Zr₁₆C₅N₃ [Cm, no. 8], neutral N vacancy (V_{N}), N-rich by ML-DFT (r2SCAN) -> defect formation energy 4.1 eV
CaNi₃ [Pm3̄m, no. 221], neutral Ni vacancy (V_{Ni}), Ni-rich by ML-DFT (r2SCAN) -> defect formation energy 0.3 eV
RhSi₄As₄ [P1, no. 1], neutral As vacancy (V_{As}), As-rich by ML-DFT (r2SCAN) -> defect formation energy 1.8 eV
Na2Ge4O9 [P-1], neutral O vacancy, O-rich by ML-DFT (r2SCAN) -> defect formation energy 3.5 eV
BiTiCu2 [P4/mmm], neutral Cu vacancy, Cu-rich by ML-DFT (r2SCAN) -> defect formation energy 0.2 eV
ordered W₀.₅Mo₀.₅S₂ [P6̄m2, no. 187], neutral S vacancy (V_{S}), S-rich by ML-r²SCAN+rVV10 -> defect formation energy 3.2 eV
Nb₃O₇Cl [Pnma, no. 62], neutral O vacancy (V_{O}), O-rich by ML-DFT (r2SCAN) -> defect formation energy 4.8 eV
omega-Al₇Cu₂Ru, neutral Ru vacancy (V_{Ru}), Ru-rich by ML-DFT (r2SCAN) -> defect formation energy 3.7 eV
CoSr₄O₆ [R3̄c, no. 167], neutral Sr vacancy (V_{Sr}), Sr-rich by ML-DFT (r2SCAN) -> defect formation energy 7.8 eV
Sn₂GaHf₆ [P6̄2m, no. 189], neutral Hf vacancy (V_{Hf}), Hf-rich by ML-DFT (r2SCAN) -> defect formation energy 2.8 eV
IrScBa₂O₆ [C2/m, no. 12], neutral Ba vacancy (V_{Ba}), Ba-rich by ML-DFT (r2SCAN) -> defect formation energy 6.9 eV
Ni₁₁Ru₂ [I4̄3m, no. 217], neutral Ni vacancy (V_{Ni}), Ni-rich by ML-DFT (r2SCAN) -> defect formation energy 1.1 eV
HfLaN₂ [Fd3̄m, no. 227], neutral N vacancy (V_{N}), N-rich by ML-DFT (r2SCAN) -> defect formation energy 4.0 eV
Ca₂CO₃F₂ [Pbcn, no. 60], neutral Ca vacancy (V_{Ca}), Ca-rich by ML-DFT (r2SCAN) -> defect formation energy 11.1 eV
K2Zn2O3 [P21/c], neutral Zn vacancy, Zn-rich by ML-r²SCAN+U -> defect formation energy 4.7 eV
Sc7O2N5 [C2/m], neutral O vacancy, O-rich by ML-DFT (r2SCAN) -> defect formation energy 6.5 eV
Mg2Al2Po5 [C2], neutral Po vacancy, Po-rich by ML-DFT (r2SCAN) -> defect formation energy 2.2 eV
Zn4Se3S [P-43m], neutral Se vacancy, Se-rich by ML-DFT (r2SCAN) -> defect formation energy 3.9 eV
AlV₂C [P6₃/mmc, no. 194], neutral C vacancy (Vac_{C}), C-rich by ML-DFT (r2SCAN) -> defect formation energy 2.5 eV
AlScY₂O₆ [P2₁/c, no. 14], neutral Y vacancy (V_{Y}), Y-rich by ML-DFT (r2SCAN) -> defect formation energy 13.7 eV
Ta₂Ga₂AuSr₃O₁₂ [P4̄m2, no. 115], neutral O vacancy (V_{O}), O-rich by ML-DFT (r2SCAN) -> defect formation energy 2.4 eV
HfUN₂ [R3̄m, no. 166], neutral N vacancy (V_{N}), N-rich by ML-DFT (r2SCAN) -> defect formation energy 4.4 eV
Sn₂Ba [P6₃/mmc, no. 194], neutral Sn vacancy (V_{Sn}), Sn-rich by ML-DFT (r2SCAN) -> defect formation energy 1.1 eV
Ba3YIr2O9 [P63/mmc], neutral Y vacancy, Y-rich by ML-DFT (r2SCAN) -> defect formation energy 9.2 eV